# Properties predicted by machine learning for known or invented materials

[ML-r2SCAN, quasi-harmonic to first order] GaCoV [P-62m, #189]: mean linear thermal expansion coefficient at 300 K from r2SCAN = 10 10⁻⁶/K
[ML-r2SCAN, quasi-harmonic to first order] SrGdO4 [I41/a]: mean linear thermal expansion coefficient at 300 K from r2SCAN = 12 10⁻⁶/K
[ML-r2SCAN, quasi-harmonic to first order] SnNi4Mg2N [P4/mmm, #123]: mean linear thermal expansion coefficient at 300 K from r2SCAN = 15 10⁻⁶/K
[ML-r²SCAN] Ca3NbO6 [R-3]: direction-averaged coefficient of linear thermal expansion (CLTE) at 300 K = 10 10⁻⁶/K
[ML-r2SCAN, quasi-harmonic to first order] LuB2 [P6/mmm]: mean linear thermal expansion coefficient at 300 K from r2SCAN = 6 10⁻⁶/K
[ML-r2SCAN, quasi-harmonic to first order] BaV2TeO8 [C2/m]: mean linear thermal expansion coefficient at 300 K from r2SCAN = 9 10⁻⁶/K
[ML-r²SCAN] Cu2RuGeS4 [Pmn21]: direction-averaged coefficient of linear thermal expansion (CLTE) at 300 K = 9 10⁻⁶/K
[ML-r2SCAN+rVV10, quasi-harmonic to first order] MgB2C2 [P-31m, #162]: mean linear thermal expansion coefficient at 300 K from r2SCAN = 6 10⁻⁶/K
[ML-r2SCAN+rVV10, quasi-harmonic to first order] Nb3B4Se2 [C2/m, #12]: mean linear thermal expansion coefficient at 300 K from r2SCAN = 8 10⁻⁶/K
[ML-r2SCAN, quasi-harmonic to first order] Pt2GaGd [P4/mmm, #123]: mean linear thermal expansion coefficient at 300 K from r2SCAN = 13 10⁻⁶/K
[ML-r2SCAN, quasi-harmonic to first order] YLaO3 [Pcca, #54]: mean linear thermal expansion coefficient at 300 K from r2SCAN = 5 10⁻⁶/K
[ML-r2SCAN+rVV10, quasi-harmonic to first order] Cs8As8Se21O3 [C2/m, #12]: mean linear thermal expansion coefficient at 300 K from r2SCAN = 27 10⁻⁶/K
[ML-r2SCAN, quasi-harmonic to first order] Ni13Pd3 [Amm2, #38]: mean linear thermal expansion coefficient at 300 K from r2SCAN = 12 10⁻⁶/K
[ML-r2SCAN, quasi-harmonic to first order] ordered MgGe0.5Si0.5As2 [I-4, #82]: mean linear thermal expansion coefficient at 300 K from r2SCAN = 5 10⁻⁶/K
[ML-r²SCAN] ZnMg31O32 [Pm-3m, #221]: direction-averaged coefficient of linear thermal expansion (CLTE) at 300 K = 10 10⁻⁶/K
[ML-r²SCAN] V11Cr4 [C2/m]: direction-averaged coefficient of linear thermal expansion (CLTE) at 300 K = 8 10⁻⁶/K